{"compound": "TiSi on BP(001)", "method": "ML-DFT (r2SCAN)", "interface energy [J/m²]": 1.31}
{"compound": "Co₂Si/O-terminated diamond(111)", "method": "ML-DFT (r2SCAN)", "interface energy [J/m²]": -2.98}
{"compound": "NbAu₂/GaP(110)", "method": "ML-DFT (r2SCAN)", "interface energy [J/m²]": 1.16}
{"compound": "Zr₂Pd/Ga₂AsSb(110)", "method": "ML-DFT (r2SCAN)", "interface energy [J/m²]": -0.23}
{"compound": "VP/BAs(001)", "method": "ML-DFT (r2SCAN)", "interface energy [J/m²]": 1.60}
{"compound": "TiPt₈/BP(110)", "method": "ML-DFT (r2SCAN)", "interface energy [J/m²]": 0.85}
{"compound": "ZrRu/InP(110)", "method": "ML-DFT (r2SCAN)", "interface energy [J/m²]": 0.27}
{"compound": "YGa6 on AlN(0001)", "method": "ML-DFT (r2SCAN)", "interface energy [J/m²]": 1.53}
{"compound": "Zr3Ir on InAlAs2(001)", "method": "ML-DFT (r2SCAN)", "interface energy [J/m²]": -0.35}
{"compound": "ZrPt3 on AlN(0001)", "method": "ML-DFT (r2SCAN)", "interface energy [J/m²]": 1.95}
{"compound": "YIn/In₂AsP(110)", "method": "ML-DFT (r2SCAN)", "interface energy [J/m²]": -0.92}
{"compound": "Yb₃Ge₅/Si(001)", "method": "ML-DFT (r2SCAN)", "interface energy [J/m²]": 0.76}
{"compound": "Mg₂Y/4H-SiC(0001̄)", "method": "ML-DFT (r2SCAN)", "interface energy [J/m²]": 0.98}
{"compound": "Y₅Si₃/Cd₂SeTe(110)", "method": "ML-DFT (r2SCAN)", "interface energy [J/m²]": -1.20}
{"compound": "Ti₃Cu₄/AlGaN₂(101̄0)", "method": "ML-DFT (r2SCAN)", "interface energy [J/m²]": -0.36}
{"compound": "TiRu/4H-SiC(0001)", "method": "ML-DFT (r2SCAN)", "interface energy [J/m²]": 2.34}
{"compound": "Ag₃In/3C-SiC(001)", "method": "ML-DFT (r2SCAN)", "interface energy [J/m²]": 1.80}
{"compound": "NbB₂/AlGaN₂(0001̄)", "method": "ML-DFT (r2SCAN)", "interface energy [J/m²]": 0.14}
{"compound": "SnP3 on BeTe(110)", "method": "ML-DFT (r2SCAN)", "interface energy [J/m²]": 0.73}
{"compound": "YSe/diamond(110)", "method": "ML-DFT (r2SCAN)", "interface energy [J/m²]": 3.89}
{"compound": "MoIr/SiGe(110)", "method": "ML-DFT (r2SCAN)", "interface energy [J/m²]": 0.47}
{"compound": "ScNi/AlN(101̄0)", "method": "ML-DFT (r2SCAN)", "interface energy [J/m²]": 1.17}
{"compound": "YAu₅/GaN(0001̄)", "method": "ML-DFT (r2SCAN)", "interface energy [J/m²]": 0.75}
{"compound": "RhAs/Si(111)", "method": "ML-DFT (r2SCAN)", "interface energy [J/m²]": -0.03}
{"compound": "ZrB2 on AlAs(110)", "method": "ML-DFT (r2SCAN)", "interface energy [J/m²]": 1.81}
{"compound": "HfH2 on Si(001), with segregated Se", "method": "ML-DFT (r2SCAN)", "interface energy [J/m²]": 0.84}
{"compound": "Sc₃RuC₄/CdSe(101̄0)", "method": "ML-DFT (r2SCAN)", "interface energy [J/m²]": -0.91}
{"compound": "Ti₂AlC/Ga₂AsSb(001)", "method": "ML-DFT (r2SCAN)", "interface energy [J/m²]": -0.09}
{"compound": "ScNiSi/ZnSe(110)", "method": "ML-DFT (r2SCAN)", "interface energy [J/m²]": 0.00}
{"compound": "TaB₂/ZnSe(110)", "method": "ML-DFT (r2SCAN)", "interface energy [J/m²]": 1.19}
{"compound": "ZrNi₂Ga/Cd₂SeTe(001)", "method": "ML-DFT (r2SCAN)", "interface energy [J/m²]": 0.02}
{"compound": "TiAl₃/CdTe(001)", "method": "ML-DFT (r2SCAN)", "interface energy [J/m²]": 0.96}